Estimates, from a fitted model

# ML-estimated modulus of elasticity [GPa]; ML-estimated melting point [K]
LaN1.8Si0.2 is 150 1773
Ca0.45Zr3Sb4Pd2.55 is 120 1681
Ba2HgN2 (Cmce) is 57 1181
La4Ru4Sb is 76 1440
Cr6O is 250 1782
TiRhIr is 310 2042
Cd6Nb6GeO23 is 150 1509
MoZrHfC3 is 430 3068
Hg2Ge is 35 473
Ta2CTe is 130 2181
Tm2Ge2Mg is 140 1900
Ga2Ag2Te3Se is 47 1023
Nb4.72Co8.28 is 270 1680
CoSi3 is 210 1274
Ba2Cd(OH)6 is 49 879
Zr0.072Ti0.288Ta0.43V0.21C is 480 2973
Mn3Nb12H5C7N10 is 340 1940
Ge0.3Si0.7O2 is 90 1377
Ru3Si is 310 2043
Bi3Cu is 36 541
Cr0.95Sn0.05Si2 is 350 1693
TbZn2Ge2 is 100 1209
Yb0.98Sc1.02Si2O7 is 200 2172
Ta0.33Fe0.45Al0.198Be0.022 is 260 1789